Estimates for ideal, clean interfaces

According to ML-predicted r²SCAN+rVV10, NbSi2 (10-10)/Al (100) has a separation work of 2.6 J m-2.

At the ML-predicted r²SCAN+rVV10 level, C2/m TaTe2(20-1) on Pm-3m VIr3(111) shows a separation work of 1.5 J m-2.

According to ML-predicted r²SCAN+rVV10, LuPd (110)/Nb2B3 (111) has a separation work of 3.3 J m-2.

At the ML-predicted r²SCAN+rVV10 level, NbSi2 (0001)/TaIr3 (111) shows a separation work of 5.2 J m-2.